ML-r2SCAN+rVV10 with HSE06 band edges predicts that monolayer MoSSe (Se side down) on NbS2 (remark: this method failed a lab check) has a ΦBn of 1.8 eV.

ML-r2SCAN+rVV10 with HSE06 band edges gives 1L-GaTe/1T-TaSe2 (remark: this method failed a lab check) a ΦBn of 1.3 eV.

ML-r2SCAN+rVV10 with HSE06 band edges predicts that 1L-arsenene/Ga(010) (remark: this method failed a lab check) has a ΦBn of 0.7 eV.

ML-r2SCAN+rVV10 with HSE06 band edges gives 1L-α-In2Se3 (octahedral In down)/Pd(111) (remark: this method failed a lab check) a ΦBn of -0.2 eV.

ML-r2SCAN+rVV10 with HSE06 band edges gives monolayer GaTe on NbS2 (remark: this method failed a lab check) a ΦBn of 1.8 eV.

ML-r2SCAN+rVV10 with HSE06 band edges predicts that 1L-Bi2Se3/Mo(100) (remark: this method failed a lab check) has a ΦBn of -0.5 eV.

ML-r2SCAN+rVV10 with HSE06 band edges gives 1L-ZrS2/Cu(111) (remark: this method failed a lab check) a ΦBn of 0.3 eV.

ML-r2SCAN+rVV10 with HSE06 band edges predicts that 1L-α-In2Se3 (tetrahedral In down)/Ru(11-20) (remark: this method failed a lab check) has a ΦBn of 0.3 eV.

ML-r2SCAN+rVV10 with HSE06 band edges predicts that 1L-arsenene/PdBi2 (remark: this method failed a lab check) has a ΦBn of 0.5 eV.

ML-r2SCAN+rVV10 with HSE06 band edges predicts that 1L-ZrS3/In(101) (remark: this method failed a lab check) has a ΦBn of 0.0 eV.

ML-r2SCAN+rVV10 with HSE06 band edges gives 1L-WSSe (S side down)/Rh(111) (remark: this method failed a lab check) a ΦBn of 0.8 eV.

ML-r2SCAN+rVV10 with HSE06 band edges predicts that monolayer WSe2 on Zr(0001) (remark: this method failed a lab check) has a ΦBn of 0.7 eV.